Estimated by a model fitted to DFT

monoclinic TaAs2(20-1)/orthorhombic Sr2Sn(001) interface by ML-predicted r2SCAN+rVV10 (remark: this method failed a lab check: work of separation) → work of separation 1.59 J/m^2
tetragonal PdHg(110)/tetragonal Sn(100) interface by ML-predicted r2SCAN+rVV10 → work of separation 1.59 J/m^2
cubic ScPt3(110)/cubic GaP(100) interface by ML-predicted r2SCAN+rVV10 (remark: this method failed a lab check: work of separation) → work of separation 3.59 J/m^2
orthorhombic W2C(010)/cubic ZrW2(111) interface by ML-predicted r2SCAN+rVV10 → work of separation 5.69 J/m^2
hexagonal Tl(0001)/orthorhombic MoGe2(001) interface by ML-predicted r2SCAN+rVV10 → work of separation 1.81 J/m^2
P6322 Ni3N(0001) on R-3m Bi(01-15) by ML-predicted r2SCAN+rVV10 → work of separation 1.99 J/m^2
Fm-3m La(111) on Pbcm PbO(100) by ML-predicted r2SCAN+rVV10 (remark: this method failed a lab check: work of separation) → work of separation 0.75 J/m^2
P63/mmc AlTi4N3(0001) on P-1 HfZrO4(110) [baddeleyite (110)] by ML-predicted r2SCAN+rVV10 (remark: this method failed a lab check: work of separation) → work of separation 2.43 J/m^2
C2/m TiO(20-1) on Fm-3m ScSe(100) by ML-predicted r2SCAN+rVV10 → work of separation 0.91 J/m^2
tetragonal TiAl3(101)/cubic Li3Sb(100) interface by ML-predicted r2SCAN+rVV10 (remark: this method failed a lab check: work of separation) → work of separation 1.54 J/m^2
Cu(001) coating on HfN(001) by ML-predicted r2SCAN+rVV10 (remark: this method has passed no lab check, and failed one on pairs that react) → work of separation 2.74 J/m^2
Pt(001) coating on TaC(110) by ML-predicted r2SCAN+rVV10 (remark: this method has passed no lab check, and failed one on pairs that react) → work of separation 4.96 J/m^2
Mg(0001) coating on anatase-structured TiO2(001) by ML-predicted r2SCAN+rVV10 (remark: this method failed a lab check: a work of adhesion's change between two substrates) → work of separation 1.23 J/m^2
cubic Cu(100)/orthorhombic Ca2Sn(100) interface by ML-predicted r2SCAN+rVV10 (remark: this method failed a lab check: work of separation) → work of separation 1.7 J/m^2
cubic Nb(110)/cubic ScAuSn(100) interface by ML-predicted r2SCAN+rVV10 (remark: this method failed a lab check: work of separation) → work of separation 2.58 J/m^2
La(111) coating on MgO(110) by ML-predicted r2SCAN+rVV10 (remark: this method failed a lab check: a work of adhesion's change between two substrates) → work of separation 1.96 J/m^2